# Properties predicted by machine learning for materials that may not exist

Within ML-r²SCAN, hexagonal AlNb2Mg2C3 (P63/mmc) is found to have a compression modulus of 137 GPa.